# Properties predicted by machine learning for materials that may not exist

## cadmium sulfide (000-1)/ScAg4 interface
ML-DFT (r2SCAN) results
interfacial energy σ: -0.55 J m-2

## aluminum antimonide (001)/magnesium interface
ML-DFT (r2SCAN) results
interfacial energy σ: 0.19 J m-2